Estimates from a network trained on simulations for possibly hypothetical materials (not calculations)

hexagonal RhPtCoZn6Ba4 (space group #187)
functional: ML-r2SCAN+rVV10
reflectance (633 nm): 54 %